Estimated by a model fitted to DFT

cubic BaNbO3(100) deposited on tetragonal LaOCl(001)
functional: ML-estimated r2SCAN+rVV10
remark: this method failed a lab check: work of separation
work of separation: 0.96 J/m2

P6/mmm YGa2(10-11) on Pnma PtSi(101)
functional: ML-estimated r2SCAN+rVV10
work of separation: 2.48 J/m2

Fd-3m NdMg2(111) on Pm-3m VIr3(111)
functional: ML-estimated r2SCAN+rVV10
work of separation: 3.48 J/m2

C15 YNi2(110) deposited on fcc Pt(100)
functional: ML-estimated r2SCAN+rVV10
work of separation: 5.01 J/m2

cubic Cu3Au(111) deposited on A15 Cr3Si(111)
functional: ML-estimated r2SCAN+rVV10
work of separation: 3.49 J/m2

P-6m2 MoC(10-10) on P-6m2 MoP(10-10)
functional: ML-estimated r2SCAN+rVV10
work of separation: 2.76 J/m2

orthorhombic PtSi(011) deposited on tetragonal Ta2Se(001)
functional: ML-estimated r2SCAN+rVV10
work of separation: 0.71 J/m2

cubic PdCu3(100) deposited on rock-salt HoS(100)
functional: ML-estimated r2SCAN+rVV10
work of separation: 2.04 J/m2